Properties predicted by machine learning for materials that may not exist

- Ba$_{4}$LaBiSb$_{2}$O$_{12}$ (No. 114): ML-r²SCAN formation energy -2.54 eV/atom
- tantalum silicon lutetium oxide glass (Ta$_{0.73}$Si$_{0.16}$Lu$_{0.11}$O$_{2.31}$): ML-r2SCAN+rVV10 (remark: a learned potential made the glass) formation energy -3.09 eV/atom
- CsTa(AsO4)2 (C2/m, monoclinic): ML-r²SCAN electron effective mass 1.09 m_e
- CsNbB$_{2}$O$_{6}$ (No. 31), point defect $\mathrm{B_{i}}$: ML-HSE (remark: further charges may be stable) transition level above valence band (+1/0) 4.01 eV
- 6H-SiC(000$\bar{1}$)/Y$_{3}$Au$_{2}$ interface: ML-r2SCAN with HSE06 band edges (remark: this method failed a lab check) electron barrier 1.47 eV
- AlSb(110) on top of AgScO$_{2}$(01$\bar{1}$2): ML-r2SCAN+rVV10 (remark: this method failed a lab check) work of separation 0.97 J/m²
- RbAu(OH)$_{4}$ (No. 38): ML-r2SCAN, quasi-harmonic to first order mean linear thermal expansion at 300 K by r2SCAN 23.2 10⁻⁶/K
- RbBe2Cd2BiTe6 (P-1), Te on Cd's site: ML-HSE (remark: further charges may be stable) transition level above valence band (+1/0) 0.38 eV
- Fm-3m LiCl(100) on Fm-3m HfO2(110): ML-r2SCAN+rVV10 with HSE06 band edges valence offset (film less substrate) -0.60 eV
- AuB$_{10}$O$_{2}$H$_{10}$Cl$_{2}$ (No. 2): ML-r2SCAN+rVV10 electron effective mass 2.53 m_e
- Ca$_{2}$GeSiO$_{6}$ (No. 14), point defect $\mathrm{H_{i}}$: ML-HSE (remark: further charges may be stable) transition level above valence band (+1/0) 4.57 eV
- a-Pr$_{0.6}$Al$_{0.4}$O$_{1.5}$ on 1L-MoS$_{2}$: ML-r2SCAN with hybrid band edges (remark: a learned potential made the glass; this method failed a lab check; 4f levels left out) electron barrier 3.45 eV
- ZrSnSi (P4/nmm), Sn and Zr on each other's sites, charge: 0: ML-r²SCAN energy to exchange two nearby atoms 2.81 eV
- Ba$_{4}$Cd$_{7}$Bi$_{4}$Sb$_{2}$As$_{2}$ (No. 146): ML-r²SCAN estimated band gap 0.37 eV
- LaNi$_{3}$Si$_{2}$ (No. 12): ML-r²SCAN bulk modulus 129 GPa
- Y$_{3}$V$_{10}$Sn$_{3}$Mo$_{6}$Pd$_{2}$ (No. 189): ML-r²SCAN plasma frequency 1.96 eV